Please note that all values here are machine-learned estimates of the indicated method's results, not actual calculations or measurements. Some random noise has been added.

For an overlayer of Co (0001) on Ta-ended TaN (101̄1) (tungsten carbide type) with 1.1e15 atoms/cm² of S at the buried interface (remark: not checked against measurements), the relaxed adhesion energy (work per area to split the interface, minimized over which surface keeps the impurity) at the ML-DFT-r2SCAN level of theory is 2.6 J/m2.
Result for a vacancy decorated with three B on adjacent substitutional sites in diamond-cubic Ge (Fd-3m) with an interstitial W atom attached, ML-DFT-HSE06 level, capture energy (drop in energy on adding one neutral interstitial to the neutral cluster): 5.1 eV.
Estimated best-site segregation energy for the YGe (CrB type)/Si (001) interface with the Cl interstitial (remark: an idealized interface) (ML-DFT-r2SCAN): -3.5 eV.
The ML-DFT-r2SCAN functional places the segregation energy per dopant atom for C at a site normally held by Ge at the junction of CuGa₂ (relaxed from COD 1524302) and Ge (110) (remark: an idealized interface) at about -0.6 eV.
Q: What is the ML-r2SCAN+rVV10 relaxed work of adhesion for Sb (0001) deposited over 1.38 ML of C on C-ended ζ-Fe2N-structured W₂C (110) (remark: this method has passed no lab check, and failed one on pairs that react)? A: 0.30 J/m2.
For the binding energy Eb (neutral pair from neutral constituents, > 0 is attractive) for Re_Si-S_Si in Si, the ML-DFT-HSE06 value is 1.7 eV.
At the ML-DFT-HSE06 level, the binding energy for neutral pair from neutral constituents (energy released on pairing) for a complex of interstitial boron and a tellurium dopant on an oxygen site in alpha-quartz SiO2 is about -1.3 eV.
With exchange and correlation described by ML-DFT-r2SCAN, the segregation energy (energy change on moving the dopant from inside the semiconductor to its most stable interface site) for the H interstitial at the boundary between Si (110) and a film of Ta (remark: an idealized interface) is -1.5 eV.
If you need the pairing energy (energy released on pairing) for neutral pair from neutral constituents for the Zr$_{i}$-W$_{Si}$ associate in zinc-blende SiGe (an ordered alloy), ML-DFT-HSE06 gives 2.15 eV.
Method: ML-r2SCAN+rVV10; property: relaxed work of separation; structure: the Os (0001)/fluorite-structured PbF₂ (110) junction incorporating 11.2 B atoms per square nanometre (remark: this method failed a lab check: a work of adhesion's change between two substrates); value: 1.5 J/m2.
With ML-DFT-r2SCAN, the interfacial segregation energy (energy at the preferred interface site, taking the semiconductor interior as zero) for the ScRu/Ge (001) interface with an extra Zn atom between lattice sites (remark: an idealized interface) is -2.6 eV.
With ML-DFT-r2SCAN, the interface segregation energy (lowest-energy interface site minus semiconductor bulk site) for a substitutional Zn atom at the plane of contact between YSi (CrB type) and Ge (001) (remark: an idealized interface) is -1.4 eV.
The entry for an interstitial Cl atom at the interface of Si (110) with an overlayer of PtGe₂ (remark: an idealized interface) records the ML-DFT-r2SCAN segregation energy (best interface site versus semiconductor bulk, negative values favour pile-up) as -4.3 eV.
Result for the Na interstitial at the junction of Cr₃Ge (A15) and SiGe (001) (remark: an idealized interface), ML-DFT-r2SCAN level, minimum segregation energy (interface minus semiconductor interior, at the most favourable site): -1.6 eV.
For La on Ga's site next to interstitial Mo in zinc-blende GaP (F-43m), the ML-DFT-HSE06 pairing energy for neutral pair from neutral constituents (positive = bound) is about 1.08 eV.
The ML-DFT-HSE06 result for the binding energy (positive if they attract) (between neutral defects) of Mg on Si's site next to interstitial Na in zinc-blende SiGe (F-43m, an ordered alloy) is 1.58 eV.
Entry for the Hf₃Si₂/Si (111) heterointerface hosting the P-on-Si substitution (remark: an idealized interface): ML-DFT-r2SCAN segregation energy (energy change on moving the dopant from inside the semiconductor to its most stable interface site) = -0.7 eV.
Within ML-DFT-r2SCAN, the work of separation after relaxation for B-ended aluminium diboride-structured HfB₂ (0001) covered first with Cr at 1/3 monolayer coverage and then with Ru (0001) (remark: not checked against measurements) comes to about 3.0 J/m2.
